A machine-learned model estimated all of the following values to approximate the stated functional; they are not calculations or measurements. Some random noise has been added.

Based on ML-HSE06, the binding energy (energy released when two neutral defects form a neutral pair) for an interstitial Pd atom directly beside S at a site normally held by Te in ZnTe is estimated at about 0.3 eV.
With the ML-r2SCAN+rVV10 functional, the film-substrate work of separation (including relaxation, with the impurity remaining on the surface where it is more stable) for the La(111)/TiN(001) (rock salt structure) stack with O at 12.3 atoms per nm² between the layers (remark: this method has passed no lab check, and failed one on pairs that react) works out to about 1.08 J/m².
ML-r2SCAN predicts the separation energy per unit area (after relaxation, impurity kept on the side that minimizes the energy) for the In(101)/rhombohedral MoB2-type MoB2(10-14) interface with an amount of S equivalent to 0.40 ML (remark: not checked against measurements) to be 0.71 J/m2.
We report the ML-HSE06 defect-pair binding energy for the first-neighbour pair formed by an interstitial Nb atom and the Nb_Si substitutional defect in hafnon, HfSiO4 (remark: all defects neutral) as 1.3 eV.
Turning to Pd2Si(0001) (Fe2P structure) coated with Ir(001), with Zr at an areal density of 11.1 nm^-2 at the boundary (remark: not checked against measurements), the ML-r2SCAN work of adhesion (energy per area to part the interface into relaxed surfaces, leaving the impurity where the energy is lower) amounts to about 3.5 J/m2.
For one Ga atom in place of a host Si atom at the interface that Si(001) forms with BeAu (remark: an idealized interface), we find the ML-r2SCAN minimum segregation energy (interface minus semiconductor interior, at the most favourable site) to be about -0.6 eV.
System: the Sn(100)/Ti-ended 211 MAX-type Ti2GaC(0001) interface with H at an areal density of 11.3 nm^-2 (remark: not checked against measurements); functional: ML-r2SCAN; relaxed film-substrate work of separation: about 0.4 J/m².
For interstitial Zr and one Sb atom in place of a host Sn atom in adjacent positions in the rutile SnO2 lattice, ML-HSE06 gives the binding energy (cost of moving the two defects far apart, all species neutral) as 0.6 eV.
Applied to the Ag(111)/HfO2(001) (baddeleyite structure) boundary decorated with O impurities at 1.2e15 cm⁻² (remark: this method failed a lab check: a work of adhesion's change between two substrates), ML-r2SCAN+rVV10 gives the work of adhesion (energy per area to part the interface into relaxed surfaces, leaving the impurity where the energy is lower) as 1.24 J/m².
Density functional theory with ML-HSE06 puts the pair binding energy for a single Au atom replacing Ge directly beside the Nb_Si substitutional defect in SiGe, ordered as zinc blende (the real alloy is random) (remark: all defects neutral) at about 1.5 eV.
In this work, the neutral complex binding energy for P occupying one Zn site paired with an extra Pd atom between lattice sites at nearest-neighbour distance in ZnO (P63mc) at the ML-HSE06 level is about 1.69 eV.
For a system consisting of an interstitial Au atom where amorphous Al0.6Si0.4O1.7 meets Si(001) (remark: an idealized interface; a learned potential made the glass), the ML-r2SCAN interface segregation energy is about -0.7 eV.
Based on ML-r2SCAN, the solute segregation energy (energy with the dopant at its preferred interface site less that with it in the semiconductor) for Sn occupying one Ge site where amorphous TiO2 meets Ge(001) (remark: an idealized interface; a learned potential made the glass) is estimated at -0.36 eV.
The ML-HSE06 result for the total binding energy of a cluster of one P and three Be substituted next to a vacancy in germanium (remark: all defects neutral) is 3.66 eV.
In this work, the interfacial work of separation for a film of Sn(100) on B-ended aluminium diboride-type ScB2(11-21) with O impurities at 8.6e14 cm⁻² at the interface (remark: not checked against measurements) at the ML-r2SCAN level is 0.5 J/m².
